Estimates, from a fitted model

# ML-estimated melting point [K]; ML-estimated polycrystalline shear modulus [gigapascals]; ML-estimated highest Γ-point phonon frequency [cm⁻¹]
Ba2LaAsO6: 2000, 53, 772
SrAu₃: 1400, 25.9, 151
Si₂N₉: 540, 17.3, 1922
ZnNa2O2: 1200, 30.7, 575
Li₃La (Fm3̄m): 610, 7.9, 313
Li₂Si: 1100, 30.2, 487
Mn₂.₂Ge₁.₈: 1200, 66, 310
MgW₂: 2200, 86, 329
CoLa₂MgS₅: 1600, 35.1, 386
BRh: 2000, 111, 532
RbPrO₂: 2000, 41.1, 426
BrF (bromine monofluoride): 250, 6.0, 485
Tb2AlBiBr6Cl6: 690, 7.6, 400
Si₀.₉₁Ge₀.₀₉: 1500, 61, 518
AsBr₃O (Pnma): 330, 5.7, 775
Cs₃CoSb₃Te₃I₈: 680, 6.7, 213
Rb₂NiH₄ (P4₂/mnm): 660, 6.8, 1920
CsCdAu₂F₉: 710, 10.9, 604
Ba0.6Rb1.4: 440, 1.34, 113
BaCr2GeSe6: 1300, 22.0, 321
Sn₀.₉₅In₀.₀₅Bi₂Te₄: 860, 18.4, 142
K9BiTe6: 1000, 7.8, 162
Sr₇H₁₂I₂: 1200, 23.8, 1142
BaAl₂Si₃Ru₉O₂₈: 1500, 74, 891